Neural-network predictions for known or invented materials (not simulated directly)

With ML-DFT (r2SCAN), we obtain for amorphous Si51Mg49 oxide (remark: a learned potential made the glass) an energy of formation of -2.93 eV atom⁻¹. With ML-r²SCAN with HSE06's shift, we obtain for glassy Ag11Sr7Se69S13 (at.%) (remark: a learned potential made the glass; this method failed a lab check) a predicted Tauc gap of 1.05 eV. With ML-r²SCAN with HSE06 band edges, we obtain for Au2Ga deposited on gallium phosphide (001) (remark: this method failed a lab check) a Schottky barrier height for electrons of 1.42 eV. Calculations on hexagonal Y3CuSiS7 (space group #173) with ML-DFT (r2SCAN) yield a bulk elastic modulus of 73 GPa.